cesium hexachloroselenate (space group Fm-3m) was studied in ML-r²SCAN+SOC, where its conduction spin splitting coefficient α equals 0.0000 eV Å. Within ML-r²SCAN+SOC, YIn3Bi4Cl24 (space group P1) is found to have a conduction spin splitting coefficient α of 0.3253 eV Å. Sn6Sb10O21 (space group P-1) was studied in ML-r²SCAN+SOC, where its conduction spin splitting coefficient α equals 0.0000 eV Å. Rb14Ca8Ce7Mg2Te3O28 (space group P2/m) was studied in ML-r²SCAN+SOC, where its conduction spin splitting coefficient α equals 0.0000 eV Å. Within ML-r²SCAN+SOC, thallium perrhenate (space group Pbcn) is found to have a conduction spin splitting coefficient α of 0.0000 eV Å. Within ML-r²SCAN+SOC, AlNiBi3S7 (space group P-4) is found to have a conduction spin splitting coefficient α of 0.5412 eV Å. Sr3Cr2Ge3O12 garnet was studied in ML-r²SCAN+SOC, where its conduction spin splitting coefficient α equals 0.0000 eV Å. Within ML-r²SCAN+SOC, indium fluoride (space group R-3c) is found to have a conduction spin splitting coefficient α of 0.0000 eV Å. Within ML-r²SCAN+SOC, C2PdF6 (space group Pm) is found to have a conduction spin splitting coefficient α of 0.0806 eV Å. Within ML-r²SCAN+SOC, KClO4 (space group Pnma) is found to have a conduction spin splitting coefficient α of 0.0000 eV Å. Within ML-r²SCAN+SOC, C10H12Ag2N2O6S8 (space group P2_1/c) is found to have a conduction spin splitting coefficient α of 0.0000 eV Å. Within ML-r²SCAN+SOC, C7H8N6O2Mo (space group P-1) is found to have a conduction spin splitting coefficient α of 0.0000 eV Å. Na2CeCdO4 (space group P2/m) was studied in ML-r²SCAN+SOC, where its conduction spin splitting coefficient α equals 0.0000 eV Å. Within ML-r²SCAN+SOC, B2H3AuN6O2 (space group P2_1/c) is found to have a conduction spin splitting coefficient α of 0.0000 eV Å. TaTl3Ga8Cu8O22 (space group P-4) was studied in ML-r²SCAN+SOC, where its conduction spin splitting coefficient α equals 0.1186 eV Å. Within ML-r²SCAN+SOC, Na2ZrSe2S (space group I-4m2) is found to have a conduction spin splitting coefficient α of 0.0757 eV Å. Within ML-r²SCAN+SOC, N8H24AsGaSi2 (space group P-1) is found to have a conduction spin splitting coefficient α of 0.0000 eV Å. Cs4KNaRh2F12 (space group Pc) was studied in ML-r²SCAN+SOC, where its conduction spin splitting coefficient α equals 0.0491 eV Å. Within ML-r²SCAN+SOC, Nb2CuIrSn2 (space group Pm) is found to have a conduction spin splitting coefficient α of 0.0953 eV Å. Within ML-r²SCAN+SOC, Hg2SeCl6 (space group Fm-3m) is found to have a conduction spin splitting coefficient α of 0.0000 eV Å. Within ML-r²SCAN+SOC, Ag2ScRuO5 (space group P2/c) is found to have a conduction spin splitting coefficient α of 0.0000 eV Å. Within ML-r²SCAN+SOC, CaMg2PN (space group P4/mmm) is found to have a conduction spin splitting coefficient α of 0.0000 eV Å. SnBaPtO4 (space group Imma) was studied in ML-r²SCAN+SOC, where its conduction spin splitting coefficient α equals 0.0000 eV Å. C10H10BrNO3 (space group P-1) was studied in ML-r²SCAN+SOC, where its conduction spin splitting coefficient α equals 0.0000 eV Å. Within ML-r²SCAN+SOC, As2Te2S (space group Pnma) is found to have a conduction spin splitting coefficient α of 0.0000 eV Å. K2SbHCl6 (space group P1) was studied in ML-r²SCAN+SOC, where its conduction spin splitting coefficient α equals 0.1641 eV Å. Within ML-r²SCAN+SOC, Pb2IClF2 (space group P4mm) is found to have a conduction spin splitting coefficient α of 0.2564 eV Å. Within ML-r²SCAN+SOC, SrV2O2F8 (space group P-1) is found to have a conduction spin splitting coefficient α of 0.0000 eV Å. Within ML-r²SCAN+SOC, La2BaCuS5 (space group Pnma) is found to have a conduction spin splitting coefficient α of 0.0000 eV Å. Within ML-r²SCAN+SOC, KRhSeS (space group R3m) is found to have a conduction spin splitting coefficient α of 0.1472 eV Å. Within ML-r²SCAN+SOC, MgTa2N4 (space group Cmcm) is found to have a conduction spin splitting coefficient α of 0.0000 eV Å. Hg(OH)I (space group Pnma) was studied in ML-r²SCAN+SOC, where its conduction spin splitting coefficient α equals 0.0000 eV Å.